Machine-learning estimates, not calculations

Task: estimate the surrogate HSE06 result for the (Ag_{Si}–Li_{i}) defect complex in 3C-silicon carbide [F-43m].
Answer: binding energy (p-type limit, E_F = E_v, > 0 is attractive) 0.32 eV

Q: What does ML-estimated HSE06 give for the (In_{Ga}–Cl_{i}) defect complex in gallium(III) arsenide (GaAs)?
A: The binding energy (neutral pair from neutral constituents, > 0 is attractive) is 0.12 eV.

Task: estimate the estimated HSE06 result for the (Nb_{Ca}–W_{Ca}) defect complex in calcium fluoride (CaF2) [Fm-3m] (remark: shallow levels aren't counted).
Answer: E(+5/+4) - E_VBM 2.63 eV

Task: estimate the surrogate HSE06 result for the (Nb_{Ga}–Y_{Ga}) defect complex in gallium(III) nitride (GaN) (remark: shallow levels aren't counted).
Answer: E(+2/+1) - E_VBM 2.1 eV

Task: estimate the estimated HSE06 result for Si on C's site next to interstitial N in C [Fd-3m].
Answer: binding energy (Si_{C}[0] + N_{i}[0] -> (Si_{C}-N_{i})[0], > 0 is attractive) 0.29 eV

Q: What does ML-HSE06 give for K on Zr's site next to interstitial O in monoclinic ZrO2 [P21/c]?
A: The binding energy (K_{Zr}[-3] + O_{i}[-2] -> (K_{Zr}-O_{i})[-5], > 0 is attractive) is -0.31 eV.

Q: What does ML-predicted HSE06 give for vacancy-mediated nickel diffusion on the hafnium sublattice in polar orthorhombic hafnia (2+ charge state)?
A: The migration barrier is 2.97 eV.

Q: What does surrogate HSE06 give for the (Ti_{Ga}–Co_{i}) defect complex in β-gallium(III) oxide (remark: shallow levels aren't counted)?
A: The E(+2/+1) - E_VBM is 3.06 eV.

Q: What does ML-HSE06 give for the (Ca_{Ti}–Na_{i}) defect complex in anatase titania (remark: shallow levels aren't counted)?
A: The E(+2/+1) - E_VBM is 0.68 eV.

Q: What does ML-predicted HSE06 give for vacancy-mediated niobium diffusion on the germanium sublattice in rutile germania (3- charge state)?
A: The migration barrier is 3.29 eV.

Task: estimate the estimated HSE06 result for the (Sb_{Si}–Cu_{i}) defect complex in zincblende Si0.5Ge0.5 (an ordered alloy).
Answer: binding energy (p-type limit, E_F = E_v, > 0 is attractive) -0.25 eV

Task: estimate the ML-predicted r2SCAN result for bromine hopping between interstitial positions in gallium(III) phosphide (GaP) (1- charge state).
Answer: migration barrier 0.89 eV

Q: What does estimated r2SCAN give for bromine hopping between interstitial positions in hexagonal lanthana (1- charge state)?
A: The migration barrier is 0.92 eV.

Q: What does surrogate HSE06 give for the (Be_{Zn}–Si_{Zn}) defect complex in zinc(II) oxide (ZnO)?
A: The binding energy (Be_{Zn}[0] + Si_{Zn}[+2] -> (Be_{Zn}-Si_{Zn})[+2], > 0 is attractive) is 0.03 eV.

Q: What does ML-predicted HSE06 give for vacancy-mediated potassium diffusion on the indium sublattice in bixbyite indium(III) oxide (5- charge state)?
A: The migration barrier is 2.15 eV.

Q: What does surrogate r2SCAN give for La migration by the vacancy mechanism in BAs [F-43m] (zinc-blende, on B's site, paired with a vacancy of B, charge +1)?
A: The migration barrier is 4.28 eV.

Q: What does ML-HSE06 give for the (N_{O}–C_{i}) defect complex in cubic yttria [Ia-3]?
A: The binding energy (N_{O}[+1] + C_{i}[+4] -> (N_{O}-C_{i})[+5], > 0 is attractive) is 0.07 eV.

Q: What does ML-HSE06 give for Li on B's site next to interstitial H in h-BN [P63/mmc]?
A: The binding energy (E_F = E_v + E_g/2, > 0 is attractive) is 4.76 eV.

Q: What does estimated HSE06 give for beryllium hopping between interstitial positions in zinc telluride (ZnTe) (2+ charge state)?
A: The migration barrier is 0.55 eV.

Task: estimate the ML-estimated HSE06 result for the (Br_{O}–K_{Mg}) defect complex in magnesia (MgO) (remark: shallow levels aren't counted).
Answer: E(+1/0) - E_VBM 0.87 eV

Q: What does ML-r2SCAN give for Fe migration by the interstitial mechanism in WSe2 [P63/mmc] (bulk 2H, charge +3)?
A: The migration barrier is 1.06 eV.

Task: estimate the ML-HSE06 result for the (I_{O}–Co_{i}) defect complex in ordered Hf0.5Zr0.5O2 [Pc] (an ordered alloy).
Answer: binding energy (I_{O}[+1] + Co_{i}[+3] -> (I_{O}-Co_{i})[+4], > 0 is attractive) -0.16 eV

Q: What does surrogate HSE06 give for Ta on In's site next to Ta on In's site in zinc-blende InP [F-43m] (remark: shallow levels aren't counted)?
A: The E(+2/+1) - E_VBM is 1.04 eV.

Task: estimate the ML-r2SCAN result for vacancy-mediated antimony diffusion on the germanium sublattice in germanium (Ge) (1- charge state).
Answer: migration barrier 1.01 eV